# Output of a DFT surrogate for materials that may not exist (not first-principles results)

Task: estimate the ML-r²SCAN result for glassy Zn0.45Al0.32Ge0.23O1.39 (remark: a learned potential made the glass).
Answer: DC dielectric constant 10.2